Predictions of a model fitted to DFT for known or invented materials:

ML-r2SCAN+U run on monoclinic MgZnSnP₂O₈ (P2₁/c) (remark: without LO-TO splitting) finished: ω_max(Γ) = 1185 1/cm
ML-r2SCAN+U run on FeGe2S4 (Fd-3m) (remark: without LO-TO splitting) finished: ω_max(Γ) = 342 1/cm
ML-r2SCAN+U run on orthorhombic NaCeMo₃F₁₆ (Ccc2) (remark: without LO-TO splitting) finished: ω_max(Γ) = 676 1/cm
ML-DFT (r2SCAN) run on monoclinic NiCr₅O₈ (P2/m) (remark: without LO-TO splitting) finished: ω_max(Γ) = 672 1/cm